monoclinic Ba2 Cl6 V1 [P2₁/c] was studied in ML-DFT (r2SCAN), where its static permittivity equals 7.4.